CuCo4Sb12 [Im-3, cubic] by ML-r²SCAN → shear modulus 57 GPa
Co2Ni13 [P-1, triclinic] by ML-r²SCAN → shear modulus 102 GPa
Zr4GeC2Sb [P-6m2, hexagonal] by ML-r²SCAN → shear modulus 76 GPa
Sn4As6P [Cc] by ML-r²SCAN → shear modulus 17 GPa